Estimates, from a fitted model

# ML-estimated Debye temperature [K]; ML-estimated Young modulus [gigapascals]; ML-estimated volume per atom V₀ [Å³]; ML-estimated thermal conductivity λ [W/(cm K)]
Ca2.35Ho1.65Bi3 is 186, 66, 30.5, 0.0142
Mn2.15B2Ir4N is 330, 280, 11.34, 0.124
Hf2Co is 210, 100, 18.01, 0.090
Ho4CoH6 is 350, 120, 13.22, 0.069
CeHf4N12 (Im-3) is 473, 280, 11.11, 0.080
Te0.34TaS1.66 is 209, 76, 20.8, 0.063
HfZrTi is 248, 110, 21.2, 0.183
Mg2NbGa is 375, 130, 18.31, 0.301
ZnPd2O2 is 309, 120, 12.07, 0.143
NdFeS3 is 306, 90, 19.64, 0.0155
Fe0.78Ni0.22 (Fm-3m) is 398, 160, 12.08, 0.63
bismuth antimonide (BiSb) is 154, 47, 33.1, 0.105
BeFe2SiHgTe7 is 182, 45, 27.1, 0.0091
Ni0.83Mn0.17 is 442, 210, 11.42, 0.73
Yb1.4Sb0.6Se3 is 197, 61, 25.7, 0.0084
CeNi4N is 357, 180, 12.67, 0.124
BaAgAuGeS4 is 189, 43, 24.0, 0.0054
Sn3Te15Ir2W15 is 156, 56, 24.3, 0.0172
silver arsenide (Ag3As) is 195, 65, 17.70, 0.209
HoMg2Si2 is 415, 120, 20.1, 0.173
BaCo4As12 is 372, 180, 17.73, 0.0366
LaPPd3 is 226, 110, 17.81, 0.133
PrGeTe is 243, 90, 26.7, 0.067
AgIn2AsS2 is 209, 50, 25.3, 0.0135